ML-r²SCAN+U gives Al<sub>4</sub>O<sub>7</sub> (No. 76) a κ<sub>min</sub> of 2.6 W m⁻¹ K⁻¹.

ML-r2SCAN predicts that CrV<sub>2</sub>Au (No. 40) has a D<sub>calc</sub> of 10 g/cm³.

ML-r2SCAN gives 2H-La<sub>2</sub>Co<sub>7</sub> a perceptual lightness L* of 81.

ML-r2SCAN gives Ce<sub>3</sub>Si<sub>4</sub>Ge<sub>2</sub> (No. 189) an absorption cross section per unit volume of a small sphere in water from 700 to 1350 nm of 4.5 μm²/μm³.